Estimates from a network trained on simulations

Crystal	Symmetry	Method	Remark	Result
La6Ir3Pd2Au	Pmna	ML-r2SCAN	-	mean linear thermal expansion at 300 K 10.9 ppm/K
AlN (10-10)/Ge (111) junction, lattice match 3	-	ML-r²SCAN+rVV10	this method failed a lab check	work of separation 1.72 J/m²
InAlAs (In fraction 0.5625)/In0.25Al0.1875Ga0.5625As heterojunction, pseudomorphic on GaAs(001)	-	ML-HSE06 with spin–orbit coupling	this method failed a lab check	hole barrier from the first layer into the second -0.04 eV
1L phosphorene/As (01-12) interface	-	ML-r²SCAN+rVV10	-	unrelaxed work of separation 0.39 J/m²